# Properties predicted by machine learning for known or invented materials

Q: What does ML-r²SCAN+rVV10 with HSE06 band edges give for a SrTl(110) [Pm-3m]/PbS(100) [Fm-3m] Schottky contact (remark: this method failed a lab check)?
A: The electron barrier is -0.3 eV.

Q: What does ML-r²SCAN+rVV10 with HSE06 band edges give for a Ta3B2(111) [P4/mbm]/InGaP2(112) [P-4m2] [zincblende (110)] Schottky contact (remark: this method failed a lab check)?
A: The electron barrier is 0.7 eV.

Q: What does ML-r²SCAN+rVV10 with HSE06 band edges give for P63/mmc Ti2AlN(10-10) on Pbca ZnAs(010) (remark: this method failed a lab check)?
A: The electron barrier is 0.7 eV.

Task: estimate the ML-r²SCAN+rVV10 with HSE06 band edges result for P4/mmm TiAlN2(001) [rock salt (100)] on Pmn21 Ag3PS4(110) (remark: this method failed a lab check).
Answer: electron barrier 0.6 eV

Q: What does ML-r²SCAN+rVV10 with HSE06 band edges give for a WN(0001) [P-6m2]/Ba4Ta2O9(0001) [P6_3/m] Schottky contact (remark: this method failed a lab check)?
A: The electron barrier is 4.8 eV.

Q: What does ML-r²SCAN+rVV10 with HSE06 band edges give for a Sb2Te(0001) [P-3m1]/Ba3P2O8(0001) [R-3m] Schottky contact (remark: this method failed a lab check)?
A: The electron barrier is 5.4 eV.

Task: estimate the ML-r²SCAN+rVV10 with HSE06 band edges result for an Au(100) [Fm-3m]/KErS2(10-14) [R-3m] Schottky contact (remark: this method failed a lab check; 4f levels left out).
Answer: electron barrier 1.2 eV

Task: estimate the ML-r²SCAN+rVV10 with HSE06 band edges result for a Cr3C2(001) [Pnma]/ThO2(110) [Fm-3m] Schottky contact (remark: this method failed a lab check).
Answer: electron barrier 1.9 eV

Q: What does ML-r²SCAN+rVV10 with HSE06 band edges give for a Zr(10-10) [P6_3/mmc]/MoSe2(0001) [P6_3/mmc] Schottky contact (remark: this method failed a lab check)?
A: The electron barrier is 0.6 eV.

Q: What does ML-r²SCAN+rVV10 with HSE06 band edges give for an Ag(111) [Fm-3m]/Cu3TaS4(110) [P-43m] Schottky contact (remark: this method failed a lab check)?
A: The electron barrier is 1.4 eV.

Task: estimate the ML-r²SCAN+rVV10 with HSE06 band edges result for a Sc3InN(110) [Pm-3m]/MgSiAs2(101) [I-42d] Schottky contact (remark: this method failed a lab check).
Answer: electron barrier 0.6 eV

Q: What does ML-r²SCAN+rVV10 with HSE06 band edges give for a Pt(111) [Fm-3m]/KBr(100) [Fm-3m] Schottky contact, fit 2 (remark: this method failed a lab check)?
A: The electron barrier is 2.8 eV.

Q: What does ML-r²SCAN+rVV10 with HSE06 band edges give for a TaB2(0001) [P6/mmm]/AgAlSe2(101) [I-42d] Schottky contact (remark: this method failed a lab check)?
A: The electron barrier is 0.7 eV.

Q: What does ML-r²SCAN+rVV10 with HSE06 band edges give for a Ta2N(10-10) [P-31m]/Bi4Si3O12(110) [I-43d] Schottky contact (remark: this method failed a lab check)?
A: The electron barrier is 1.9 eV.

Q: What does ML-r²SCAN+rVV10 with HSE06 band edges give for a TbTe(100) [Fm-3m]/Nd2O2Se(01-11) [P-3m1] Schottky contact (remark: this method failed a lab check; 4f levels left out)?
A: The electron barrier is 0.5 eV.

Task: estimate the ML-r²SCAN+rVV10 with HSE06 band edges result for a MgPd(100) [Pm-3m]/SrO(100) [Fm-3m] Schottky contact (remark: this method failed a lab check).
Answer: electron barrier 2.0 eV